# Learned estimates of DFT results for real and hypothetical materials (not simulated directly)

Task: estimate the ML-r²SCAN result for hexagonal YHfFe$_4$(10-10) surface [P6$_3$mc].
Answer: work function 3.33 eV

Task: estimate the ML-r2SCAN+D3 result for a-Ta$_{0.12}$Ge$_{0.08}$As$_{0.31}$S$_{0.49}$ (remark: a learned potential made the glass).
Answer: energy of formation per atom -0.31 eV atom⁻¹

Q: What does ML-r²SCAN give for NdRuGe [P4/nmm]?
A: The shear modulus G is 46.7 GPa.

Q: What does ML-r2SCAN and r2SCAN+rVV10 give for Cd3Hg3Se2S4 [P-4b2]?
A: The high-frequency dielectric constant is 8.1.

Q: What does ML-r2SCAN+rVV10 give for ZnInTe [P-4m2]?
A: The shear modulus G is 14.5 GPa.

Q: What does ML-r2SCAN+rVV10 give for cubic KNa$_3$Ca$_4$Br$_{12}$ [Im-3]?
A: The effective hole mass is 4.0 m0.

Task: estimate the ML model of a dielectric-dependent hybrid + SOC result for BaSn0.5Ti0.5O3/BaZrO3 on BaSnO3(001) (remark: this method failed a lab check).
Answer: valence band discontinuity ΔE$_v$ (positive if higher in the first layer) 0.21 eV

Q: What does ML-r²SCAN give for tetragonal LaY$_2$GaN [P4/mmm]?
A: The shear modulus G is 59 GPa.